Estimated by a model fitted to DFT

At the ML-estimated HSE06 level, a S_O substitution paired with S at an O site in c-In2O3 shows a neutral-state association energy of 0.21 eV.
According to ML-HSE06, the complex formed by Hf-site Ti and interstitial vanadium in ferroelectric orthorhombic hafnia (remark: shallow levels aren't counted) has a transition level below conduction band (+1/0) of 2.48 eV.
At the ML-r2SCAN level, vacancy-assisted As on Ta sites (with V_Ta) in rock-salt TaC shows a migration energy of 4.58 eV.
At the surrogate HSE06 level, Ge on the Al sublattice and P occupying one Al site on neighbouring sites in alpha-Al2O3 (space group R-3c) shows a defect-pair binding energy for Ge_Al(+1) + P_Al(0) → Ge_Al–P_Al(+1) of 0.52 eV.
At the surrogate r2SCAN level, Pt on the C site paired with a C vacancy in TiC (space group Fm-3m) (rock-salt) shows an activation energy for migration of 4.92 eV.
According to ML-estimated HSE06, a complex of Cd replacing a Ga atom and W substituting for Ga in monoclinic Ga2O3 has a binding energy (positive if they attract) (between neutral defects) of 3.12 eV.
At the estimated HSE06 level, substitutional C on the Hf sublattice paired with an extra, interstitial Fe atom in HfZrO4 (space group Pc) (an ordered alloy) (remark: shallow levels aren't counted) shows a location of ε(+5/+4) above the valence band edge of 0.55 eV.
According to ML-HSE06, a single Cl atom replacing Si immediately neighbouring B occupying one Si site in silicon has a binding energy (positive if they attract) (B_Si(-1) + Cl_Si(+3) → B_Si–Cl_Si(+2)) of 1.38 eV.
At the ML-estimated HSE06 level, a single O vacancy paired with W at a site normally held by Ti at nearest-neighbour distance in anatase TiO2 shows a binding energy (attraction positive) for W_Ti(+1) + v_O(+2) → W_Ti–v_O(+3) of -0.13 eV.
At the surrogate HSE06 level, the Fe_i-O_i complex in monoclinic ZrO2 (space group P21/c) shows an energy gain upon Fe_i(+3) + O_i(+1) → Fe_i–O_i(+4) of -0.3 eV.
According to surrogate r2SCAN, mobile interstitial Si in charge state -2 in Y2O3 (bixbyite) has a kinetic barrier to long-range diffusion of 1.54 eV.
At the ML-HSE06 level, Y at a site normally held by Si and Ga occupying one Si site on neighbouring sites in quartz (SiO2) (space group P3221) shows an energy lowering upon pairing, Ga_Si(-1) + Y_Si(0) → Ga_Si–Y_Si(-1) of 0.61 eV.
According to surrogate HSE06, an interstitial H atom directly beside La substituting for Si in ZrSiO4 (space group I41/amd) has a binding energy of the pair in charge state 0 of 0.92 eV.
At the estimated HSE06 level, a single Ni atom replacing In adjacent to the Nb_In substitutional defect in In0.5Ga0.5As, with In and Ga in alternate (001) planes (the real alloy is mostly random) (remark: shallow levels aren't counted) shows a transition level below conduction band (+1/-1) of 0.12 eV.
According to estimated HSE06, Y replacing a La atom beside a C atom occupying an O site in A-La2O3 has a binding energy of the complex formed via C_O(0) + Y_La(0) → C_O–Y_La(0) of 0.38 eV.
At the surrogate r2SCAN level, migration of interstitial B in GaSb (space group F-43m) (zinc-blende, charge -1) shows an activation energy for migration of 0.72 eV.
At the estimated r2SCAN level, vacancy-mediated Ga_C (V_C partner) with charge 0 in diamond shows a long-range migration barrier of 9.11 eV.
According to estimated HSE06, a complex of P substituting for Sr and substitutional In on the Ti site at nearest-neighbour separation in tetragonal SrTiO3 has a defect-pair binding energy for In_Ti(-1) + P_Sr(+3) → In_Ti–P_Sr(+2) of 0.25 eV.
According to estimated HSE06, the nearest-neighbour configuration of Br occupying one N site and B occupying one Ga site in wurtzite GaN (remark: shallow levels aren't counted) has a +2/0 level relative to the VBM of 2.83 eV.
According to estimated HSE06, Ba substituting for Ga directly beside a single In vacancy in InGaZnO4 (space group P2/m) (an ordered alloy) (remark: shallow levels aren't counted) has a ε(+1/0) − E_V of 0.92 eV.
At the surrogate HSE06 level, a complex of the H_i defect and Mo occupying one Al site at nearest-neighbour separation in wurtzite AlN (space group P63mc) shows a binding energy (positive if they attract) (Mo_Al(+1) + H_i(+1) → Mo_Al–H_i(+2)) of -0.09 eV.
At the ML-predicted HSE06 level, Al on In's site next to Ca on In's site in zinc-blende InP shows a pair binding energy for a Fermi level at the valence band's top of 0.03 eV.
According to estimated HSE06, a nearest-neighbor pair of interstitial Cr and Ga substituting for Ge in SiGe, ordered as zinc blende (the real alloy is random) (remark: shallow levels aren't counted) has a transition level below conduction band (+1/0) of 0.62 eV.
According to ML-HSE06, a nearest-neighbor pair of Y on the Ca site and a Si atom occupying a Ca site in cubic CaF2 (remark: shallow levels aren't counted) has a transition level above valence band (+3/+1) of 6.15 eV.
According to ML-predicted HSE06, a Si atom occupying a N site beside a Ba atom occupying a Si site in beta-Si3N4 (space group P63/m) has a binding energy (positive if they attract) (Ba_Si(-2) + Si_N(+1) → Ba_Si–Si_N(-1)) of 2.65 eV.
At the ML-estimated HSE06 level, the P_La-Se_O pair in rhombohedral LaAlO3 (remark: shallow levels aren't counted) shows a transition level above valence band (+6/+4) of 0.51 eV.
According to surrogate HSE06, an empty W lattice site adjacent to the C_i defect in bulk 2H-WSe2 has a fixed-charge binding energy for v_W(-1) + C_i(+1) → v_W–C_i(0) of 3.14 eV.
According to ML-predicted r2SCAN, interstitial Pd with charge 0 in BAs (space group F-43m) (zinc-blende) has a migration energy of 1.05 eV.
At the ML-estimated HSE06 level, a complex of the Sb-on-Ga substitution and interstitial Co at nearest-neighbour separation in zinc-blende GaAs (space group F-43m) (remark: shallow levels aren't counted) shows a E(+2/+1) − E_VBM of 1.07 eV.
According to surrogate HSE06, a complex of C substituting for O and an interstitial O atom at nearest-neighbour separation in rutile SnO2 has a binding energy (positive if they attract) (C_O(+2) + O_i(-2) → C_O–O_i(0)) of 3.2 eV.
According to ML-r2SCAN, the +1 state of Ga_int in AlAs (zinc-blende) has a kinetic barrier to long-range diffusion of 1.2 eV.
According to ML-predicted HSE06, interstitial Bi carrying total charge -1 in orthorhombic Si2N2O has a migration barrier of 0.95 eV.